Estimates, from a fitted model

For each compound: ML-estimated band gap [eV]; ML-estimated linear thermal expansivity [10⁻⁶/K]; ML-estimated highest phonon frequency [cm^-1]
YbCa0.7Cd1.3O4 is 3.30, 10, 660
GaNaS2 is 3.55, 16, 390
ScTi4S8 is 0.24, 13, 390
PrRbS4 is 2.41, 20, 440
Al3Au4NdO12 is 2.43, 8, 780
BaTa2As2O11 is 3.85, 5.9, 1000
LaTm2.95Ho0.05S6 is 2.27, 11, 340
AlB14Ni is 1.56, 6.8, 1100
Ge2MgNd6S14 is 2.59, 11, 420
Ba3BiO12V3 is 2.70, 10, 910
LaBe3P3 (P63/mmc) is 0.44, 10, 600
Al0.8Ga1.2O3 is 5.87, 6.4, 780
HPbCl3O9 (P21/c) is 5.72, 35, 1700
Eu3InAgS5 is 1.63, 12, 290
Lu4O10PSc is 5.69, 7.6, 960
Ba4Au11O20F is 2.07, 11, 660
Pt0.5Ti0.5SO4 is 2.39, 12, 1200
Zr0.6Hf0.4S2 is 1.77, 13, 340
BaSe3Si is 2.83, 17, 490
rhombohedral LiNbY0.0073In0.0003O3 (R3c, no. 161) is 3.90, 14, 860
La0.3Al0.7N is 3.58, 6.8, 820
BaO5Zn2 is 3.44, 16, 820
Ba3Sb2Se8Si is 1.40, 17, 430
In2Nd8Se15 is 1.51, 13, 220